Machine-learning estimates, not calculations

Within ML-r2SCAN+rVV10, hexagonal MoP(0001) on tetragonal MnPt(101) is found to have a work of separation of 4.29 J m-2.

Within ML-r2SCAN+rVV10, Ca(111) in contact with KCl(110) (remark: this method failed a lab check: a work of adhesion's change between two substrates) is found to have a work of separation of 0.47 J m-2.

Within ML-r2SCAN+rVV10, orthorhombic Pt<sub>2</sub>Ge<sub>3</sub>(100) on rhombohedral KBiS<sub>2</sub>(11-20) (remark: this method failed a lab check: work of separation) is found to have a work of separation of 1.16 J m-2.

Within ML-r2SCAN+rVV10, Fm-3m NaCl(110) on Fm-3m KI(110) is found to have a work of separation of 0.34 J m-2.

Within ML-r2SCAN+rVV10, tetragonal NbP(101) on cubic NdSe(100) is found to have a work of separation of 2.17 J m-2.

trigonal ZrTe<sub>2</sub>(0001) on orthorhombic ZrPtGe(101) was studied in ML-r2SCAN+rVV10, where its work of separation equals 0.99 J m-2.

tetragonal NbP(001) on tetragonal Ba<sub>2</sub>ZrO<sub>4</sub>(001) was studied in ML-r2SCAN+rVV10 (remark: this method failed a lab check: work of separation), where its work of separation equals 1.15 J m-2.

P4/mmm MnPd(001) on C2/c Cu6Sn5(001) was studied in ML-r2SCAN+rVV10, where its work of separation equals 2.96 J m-2.

Within ML-r2SCAN+rVV10, rhombohedral SrSn<sub>2</sub>As<sub>2</sub>(0001) on orthorhombic Ba<sub>2</sub>ZnBi<sub>2</sub>(110) (remark: this method failed a lab check: work of separation) is found to have a work of separation of 0.45 J m-2.

Within ML-r2SCAN+rVV10, orthorhombic K<sub>2</sub>SO<sub>4</sub>(100) on trigonal CaI<sub>2</sub>(0001) is found to have a work of separation of 0.15 J m-2.

tetragonal TiAl<sub>3</sub>(101) on trigonal Ti<sub>3</sub>O(10-11) was studied in ML-r2SCAN+rVV10, where its work of separation equals 3.65 J m-2.

Ru(0001) on ZrSi(111) (FeB structure) was studied in ML-r2SCAN+rVV10 (remark: this method has passed no lab check, and failed one on pairs that react), where its work of separation equals 4.08 J m-2.